Estimated by a model fitted to DFT

Task: estimate the ML-estimated r2SCAN+rVV10 result for SiO2 (001) [P41212] with a cubic Ag (111) overlayer (remark: this method failed a lab check: work of separation).
Answer: work of separation 0.95 J/m²

Q: What does ML-estimated r2SCAN+rVV10 give for cubic K2O (111) with a cubic LuMg (100) overlayer (remark: this method failed a lab check: work of separation)?
A: The work of separation is 1.34 J/m².

Q: What does ML-estimated r2SCAN+rVV10 give for trigonal HfSe2 (0001) with a trigonal Ta2C (10-10) overlayer (remark: this method failed a lab check: work of separation)?
A: The work of separation is 1.81 J/m².

Task: estimate the ML-estimated r2SCAN+rVV10 result for cubic PbSe (100) with a cubic Cr3Si (100) overlayer (remark: this method failed a lab check: work of separation).
Answer: work of separation 2.29 J/m²